Surrogate-model predictions (not simulated directly):

ML-r²SCAN run on CsMnN2 (Fd-3m) finished: magnetic moment = 0.028 Bohr magnetons per atom
ML-r²SCAN+rVV10 run on C14H10FeN6O4 (Cc) finished: bandwidth of spin-wave excitations = 3.8 meV
ML-r²SCAN run on Hf4InAsN2 (P-6m2) finished: bulk modulus under hydrostatic loading = 167 GPa
ML-r²SCAN run on potassium scandium tetrafluoride (KScF4) (C2/m) finished: strongest IR peak position = 453 cm⁻¹
ML-r²SCAN run on TlPd2TiO5 (Pmma), neutral O vacancy finished: change in net magnetic moment per vacancy = 0.000 μ_B
ML-r²SCAN+rVV10 run on TiAl(101) (P4/mmm) on Li3P(0001) (P6_3/mmc) finished: interface dipole = 2.28 eV
ML-r²SCAN+U run on GdCoTeO6 (P-31c), at 300 K finished: κ_lat (c axis) = 9.2 W m⁻¹ K⁻¹
ML-HSE06 run on La2SnTe (I4_1/amd) finished: magnetic moment = 0.000 Bohr magnetons per atom
ML-r²SCAN run on Ca2Rh3CuGe4 (P-4m2) finished: σ_abs/V for a small spherical nanoparticle in water at λ = 700–1350 nm = 4.09 μm²/μm³
ML-r²SCAN+rVV10 shifted to the HSE06 gap run on arsenic (As) (P3_121) finished: predicted energy difference ΔE (absorption onset minus band gap) = 0.346 eV
ML-r²SCAN run on RhMg5Al6 (Cmmm) finished: reflectivity at the bottom of the spectral dip = 66.9 %
ML-r²SCAN+rVV10 run on ordered Rb0.5Li0.5Cl (Cmcm) finished: average phonon wavenumber = 168 cm⁻¹
ML-r²SCAN+rVV10 run on Ag(111)/spinel-structured MgAl2O4(001) stack finished: interfacial separation = 2.72 angstrom
ML-r²SCAN run on Pd3Al (P63/mmc) finished: ρλ = 13.0 ×10⁻¹⁶ Ω m²
ML-r²SCAN+rVV10 run on CeSb3S6 (P2_1/m), T/K = 300 finished: cutoff frequency for 50% of the phonon heat transport = 31.4 cm⁻¹
ML-r²SCAN run on KNa2BiBr6 (Pmm2) finished: band gap E_g neglecting spin-orbit coupling (r2SCAN) = 3.60 eV
ML-r²SCAN run on Ga6Ag6BiTe2 (P2_1/m) finished: T_Debye = 164 K
ML-r²SCAN run on CaInRhO4 (P4122) finished: C12 = 106 GPa
ML-r²SCAN run on Y2PdZn3Al4 (P-4m2) finished: imaginary part of the interband dielectric function at 2 eV = 18.8
ML-r²SCAN run on HfZrPt2Sb2 (Pm) finished: ΔE_f with SOC = -1.10 eV atom⁻¹
ML-r²SCAN+rVV10 run on MgNi2Bi (P-4) finished: lowest energy among non-FM spin configurations, referenced to FM = 0 meV per magnetic atom
ML-r²SCAN+rVV10 with HSE06 band edges run on Fe3Al2Si3(001) (P-1) with a WP2(111) (Cmc2_1) overlayer (remark: this method failed a lab check) finished: φ_Bp = 0.30 eV
ML-r²SCAN run on TmAu2Cr (Fm-3m) finished: imaginary part of the interband dielectric function at 1.25 eV = 24.3
ML-r²SCAN+rVV10 run on ZnPS3 (C2/m) finished: isochoric specific heat capacity (298 K) = 0.555 J g⁻¹ K⁻¹